Values estimated by a neural network (not simulated directly)

| crystal | symmetry | theory | remark | result |
|---|---|---|---|---|
| monolayer SnO on V(110) | - | ML-r²SCAN+rVV10 | - | ideal work of separation (unrelaxed) 1.8 J/m2 |
| Ac5Si3 | P63/mcm | ML-DFT (r2SCAN) | - | predicted band gap 0.0 eV |
| AuRh/silica | - | ML-DFT (r2SCAN) | a learned potential made the glass; this method failed a lab check | effective gate work function φm,eff 4.8 eV |
| GaAs1−xPx (x = 0.125)–In0.1875Al0.25Ga0.5625As0.25P0.75 heterointerface on GaAs(001) | - | ML-HSE06 + spin-orbit coupling | this method failed a lab check | valence band discontinuity ΔEv (positive if higher in GaAs0.875P0.125) 0.4 eV |
| a-As0.4Ge0.29Se0.26Te0.05 | - | ML-r²SCAN+rVV10 | a learned potential made the glass | Young's modulus 29 GPa |
| GeMoO4 (001) | C2/m | ML-DFT (r2SCAN) | - | specific surface energy 1.1 J/m2 |
| amorphous Sn30Si12Se58 | - | ML-r²SCAN+rVV10 | a learned potential made the glass | ρ 4.7 g/cm^3 |
| V9Mo4B (0001) | P63/mmc | ML-DFT (r2SCAN) | - | electron work function 4.0 eV |
| aluminum (001) deposited on magnesium silicon nitride (100) | - | ML-r²SCAN+rVV10 with HSE06 band edges | - | n-SBH 2.7 eV |
| CS | R-3 | ML-DFT (r2SCAN) | - | ion-clamped dielectric constant 3.8 |
| AgCd2AlS4 | Pc | ML-hybrid DFT (HSE06) | - | predicted band gap 2.6 eV |
| LiInO3 | P1 | ML-r²SCAN+U | - | hole eff. mass 4 mₑ |